Machine-learning estimates for real and hypothetical materials (not simulated directly)

Calculations on YbSiBi in P6<sub>3</sub>mc with ML-HSE06 yield a predicted energy band gap of 0.00 eV.